C10H10I2N6O (P-1) / ML-r2SCAN+rVV10 / hole mass: 5.1 m_e
tetragonal Ca2Fe12Ir9Pt2Pb (I-4m2, no. 119), Pt_Ca + Ca_Pt antisite pair, charge: 0 / ML-r2SCAN / energy to exchange two nearby atoms: 2.49 eV
orthorhombic magnesium orthosilicate (Mg2SiO4) (Imma, no. 74) / ML-r2SCAN / static dielectric constant: 7.9
La2O3 (P-3m1), interstitial Br / an ML model of the study of a defect (r2SCAN, against HSE06's band edges) (remark: further charges may be stable) / defect's formation energy in mid-gap, under the growth that favours it: 4.50 eV
bilayer NbTe2 (space group 160) / ML-r2SCAN+rVV10 (remark: this method failed a lab check) / work of separation: 0.452 J/m²
orthorhombic Ni3CoO6 (Pmma, no. 51) / ML-r2SCAN / predicted band gap: 0.00 eV
monoclinic SrGa2As2 (P2/m, no. 10), S dopant on an As site (S_As), at the chemical potential limit most favorable to the defect / ML-r2SCAN with HSE06 band edges (remark: further charges may be stable) / formation energy with Fermi level in mid gap: 1.74 eV
monoclinic CuSr2O3 (10-1) (C2/m, no. 12), from the bulk band edges / ML-HSE06 / ionization potential: 4.39 eV
CsNa2GdPuO7 (C2) / ML-r2SCAN+U (remark: without LO-TO splitting) / highest zone-center phonon: 739 cm-1
trigonal CsPd6S2 (P-3, no. 147) / ML-r2SCAN+rVV10, quasi-harmonic to first order / mean linear thermal expansion at 300 K by r2SCAN: 17.9 10⁻⁶/K
SrHfO3/La0.5Bi0.5ScO3 interface, coherently strained to (001)-oriented KTaO3 / an ML model of a dielectric-dependent hybrid + spin-orbit coupling (remark: this method failed a lab check) / electron barrier from the first layer into the second: -1.14 eV
orthorhombic SrYO(BO3) (Amm2, no. 38), (111) surface, from the bulk band edges / ML-HSE06 / ionization potential: 6.24 eV
P6/mmm BaAg5 (11-21) deposited on I-42d ZnSiAs2 (110) / ML-r2SCAN+rVV10 with HSE06 band edges (remark: this method failed a lab check) / electron barrier: 1.13 eV
amorphous P38Co25B37 / ML-r2SCAN (remark: a learned potential made the glass) / density: 4.90 g/cm³
P213 FeSi(100) on Fm-3m SrF2(110) / ML-r2SCAN+rVV10 with HSE06 band edges / valence offset (film less substrate): 5.20 eV
monoclinic Cu3Ag2Os3PdF22 (Cc, no. 9) / ML-r2SCAN / bulk modulus: 36.0 GPa